Neural-network predictions for real and hypothetical materials:

| Crystal | Symmetry | Method | Effective mass of a hole (m*<sub>h</sub>) [m_e] |
|---|---|---|---|
| hexagonal FrNiF<sub>3</sub> | P6<sub>3</sub>/mmc | ML-r2SCAN+U | 15.4 |
| GeEr2Se4 | Pnma | ML-r2SCAN+rVV10 | 1.16 |
| monoclinic Ca<sub>3</sub>V<sub>2</sub>O<sub>8</sub> (calcium orthovanadate) | P2<sub>1</sub>/c | ML-DFT-r2SCAN | 8.8 |
| triclinic C<sub>10</sub>H<sub>15</sub>N<sub>3</sub>OS | P-1 | ML-r2SCAN+rVV10 | 9.0 |
| triclinic Ag<sub>2</sub>Sr<sub>6</sub>Cr<sub>2</sub>ON<sub>8</sub> | P-1 | ML-DFT-r2SCAN | 2.94 |
| tetragonal Mg<sub>11</sub>Si<sub>4</sub>O<sub>18</sub>S | I4/mmm | ML-DFT-r2SCAN | 6.1 |
| orthorhombic SmBe<sub>2</sub>ScS<sub>5</sub> | C222<sub>1</sub> | ML-r2SCAN+rVV10 | 0.70 |
| BiP5H3C2O12 | P1 | ML-DFT-r2SCAN | 4.6 |
| orthorhombic VAsO<sub>4</sub>F | Pmmn | ML-r2SCAN+U | 14.6 |
| MnV2Te3O13 | Pbcm | ML-DFT-r2SCAN | 10.4 |
| tetragonal Li<sub>4</sub>PoSe | P4/mmm | ML-r2SCAN+rVV10 | 0.71 |
| monoclinic Ca<sub>2</sub>CrSbO<sub>6</sub> | C2/m | ML-r2SCAN+U | 3.5 |